Neural-network predictions for real and hypothetical materials (not first-principles results):

Cs6Ge2O7(100) (space group P21/c), from the bulk band edges / ML-DFT (r2SCAN) / ionization potential (IP): 3.2 eV
InGaO3(10-10) (space group P63/mmc), from the bulk band edges / ML-DFT (r2SCAN) / ionization potential (IP): 6.5 eV
AlPO4(501) (space group C2221), from the bulk band edges / ML-hybrid DFT (HSE06) / ionization potential (IP): 10.1 eV
Mn2HfWO8(201) (space group Cmmm), from the bulk band edges / ML-r2SCAN+U / ionization potential (IP): 6.7 eV
Ba4ErRu3O12(13-1) (space group Cm), from the bulk band edges / ML-DFT (r2SCAN) (remark: 4f levels left out) / ionization potential (IP): 4.0 eV
LiPdRhO4(110) (space group Imma), from the bulk band edges / ML-DFT (r2SCAN) / ionization potential (IP): 5.2 eV
KZnF3(221) (space group Pm-3m), from the bulk band edges / ML-hybrid DFT (HSE06) / ionization potential (IP): 8.4 eV
CuMoO4(101) (space group Imma), from the bulk band edges / ML-hybrid DFT (HSE06) / ionization potential (IP): 8.6 eV
YRhO3 (space group Pnma), (101) surface, from the bulk band edges / ML-hybrid DFT (HSE06) / ionization potential (IP): 5.2 eV
AlN(10-10) (space group P63mc), from the bulk band edges / ML-hybrid DFT (HSE06) / ionization potential (IP): 6.7 eV
Ca3Fe4Co2Si6O24(001) (space group P21/c), from the bulk band edges / ML-hybrid DFT (HSE06) / ionization potential (IP): 8.1 eV
NaTl3BiSb3S8 (space group P-1), (01-1) surface, from the bulk band edges / ML-hybrid DFT (HSE06) / ionization potential (IP): 5.2 eV
ZnSbF7(103) (space group Imma), from the bulk band edges / ML-DFT (r2SCAN) / ionization potential (IP): 9.8 eV
Ba4Pt2HfTiO12(11-20) (space group R3m), from the bulk band edges / ML-hybrid DFT (HSE06) / ionization potential (IP): 6.4 eV
H2V3O8(100) (space group P4bm), from the bulk band edges / ML-r2SCAN+U / ionization potential (IP): 6.8 eV
Li2Sb2PbSO8 (space group P2221), (100) surface, from the bulk band edges / ML-r2SCAN+rVV10 / ionization potential (IP): 6.2 eV
Na3ZnCo2F9 (space group I4/mmm), (001) surface, from the bulk band edges / ML-r2SCAN+U / ionization potential (IP): 5.3 eV
Ca2Sb2O2Se3(011) (space group C2/m), from the bulk band edges / ML-DFT (r2SCAN) / ionization potential (IP): 4.2 eV
Al2Te3 (space group Cc), (010) surface, from the bulk band edges / ML-DFT (r2SCAN) / ionization potential (IP): 5.3 eV
LaGd7Mo12O48 (space group Cm), (010) surface, from the bulk band edges / ML-hybrid DFT (HSE06) / ionization potential (IP): 9.4 eV
MgB4O7 (space group Cc), (010) surface, from the bulk band edges / ML-hybrid DFT (HSE06) / ionization potential (IP): 8.5 eV
Ba4PuN5(100) (space group I4), from the bulk band edges / ML-r2SCAN+rVV10 / ionization potential (IP): 2.1 eV
NH4Rb5Zn4C5O17 (space group I-4m2), (116) surface, from the bulk band edges / ML-hybrid DFT (HSE06) / ionization potential (IP): 6.3 eV
ZnGa2TiO6(120) (space group Pna21), from the bulk band edges / ML-DFT (r2SCAN) / ionization potential (IP): 7.5 eV